Estimates, from a fitted model

ML-estimated band gap [electronvolts]
P63/mmc Mg3LaP3 | 1.16
ordered Cd0.75Mg0.25Te (I-42m) | 1.90
ScHg2N2Cl | 2.10
Al0.99Ga0.01As0.99P0.01 | 2.21
V4AgLaSe12 | 0.49
BaGa1.8Al0.2SiS6 | 3.73
P2WH18C6F4 | 3.99
Ti6H2S13 | 0.71